Machine-learning estimates, not calculations

C_Hf–Lu_Hf in monoclinic HfO2 was studied in ML-estimated HSE06 (remark: shallow levels aren't counted), where its charge-state transition level (3−/5−) referenced to the VBM equals 5.27 eV.
Ca_Zr–C_i in monoclinic ZrO2 (P21/c) was studied in estimated HSE06 (remark: shallow levels aren't counted), where its charge-state transition level (1−/2−) referenced to the VBM equals 3.57 eV.